Neural-network predictions for materials that may not exist.

Crystal; Space group; Method; Electronic permittivity
O3SbTl; R-3, No. 148; ML-HSE06; 4.01
Cu2RbTaTe4; Ama2, No. 40; ML-r2SCAN; 6.74
Sn2(BO3)Br; P321; ML-r2SCAN; 4.10
BeO6P2; P2_1/c, No. 14; ML-r2SCAN; 2.41
Cu2HgS3SiTe; Cm, No. 8; ML-HSE06; 7.87
BaSr2Te3; P-3m1, No. 164; ML-r2SCAN and r2SCAN+rVV10; 5.39
F12Mn2NiRaSr; P-4, No. 81; ML-r2SCAN+U and HSE06; 2.39
Al6P4Se8SiZn3; P2, No. 3; ML-r2SCAN; 6.45